Estimated by a model fitted to DFT

Compound & Space group & Case & Method & Remark & Result \\
\hline
ordered Hf₀.₅Zr₀.₅O₂ & Pc, no. 7 & Na at the Hf position paired with S at the O position, modeled as an ordered alloy & ML-HSE06 & shallow levels aren't counted & E(−/3−) - E_VBM 2.85 eV \\
θ-Al₂O₃ & - & Be at the Al position paired with P at the Al position & ML-estimated HSE06 & shallow levels aren't counted & E(+/−) - E_VBM 4.84 eV \\
rutile TiO₂ & P4₂/mnm, no. 136 & Na at the Ti position paired with Na at the Ti position & surrogate HSE06 & shallow levels aren't counted & E(0/−) - E_VBM 0.26 eV \\
zircon (ZrSiO₄) & - & Ge at the Si position paired with interstitial O & ML-estimated HSE06 & shallow levels aren't counted & E(2+/+) - E_VBM 0.26 eV \\
monoclinic HfO₂ & P2₁/c, no. 14 & Be at the Hf position paired with a vacancy on the O sublattice & ML-HSE06 & shallow levels aren't counted & E(2+/0) - E_VBM 1.09 eV \\
alpha-BeO & - & B at the Be position paired with S at the O position & ML-HSE06 & shallow levels aren't counted & E(3+/+) - E_VBM 0.39 eV \\
rutile SnO₂ & - & Ti at the Sn position paired with the Mn interstitial & ML-HSE06 & shallow levels aren't counted & E(+/0) - E_VBM 2.83 eV \\
ZnO & - & Ti at the Zn position paired with interstitial Zn & surrogate HSE06 & shallow levels aren't counted & E(3+/2+) - E_VBM 1.72 eV \\